ML-r2SCAN+rVV10 with HSE06 band edges predicts that monolayer BiOBr on IrTe2 (remark: this method failed a lab check) has an electron barrier height of 0.2 eV.
an ML model of a dielectric-dependent hybrid+SOC gives the β-Ga₀.₇₅Al₁.₂₅O₃–β-Al₁.₅In₀.₂₅Ga₀.₂₅O₃ heterointerface, (−201) orientation, at the in-plane lattice constant of β-Al₀.₅Ga₁.₅O₃ (remark: this method failed a lab check) a band offset CBM(β-Al₁.₅In₀.₂₅Ga₀.₂₅O₃) − CBM(β-Al₁.₂₅Ga₀.₇₅O₃) of -0.1 eV.
ML-DFT-r2SCAN predicts that SrFePd2Ga4 (R-3m) has an estimated band gap of 0.0 eV.
ML-r2SCAN+rVV10 gives amorphous 45.2Ta₂O₅·43SiO₂·8.9GeO₂·3Y₂O₃ (remark: a learned potential made the glass) a tensile modulus of 79 GPa.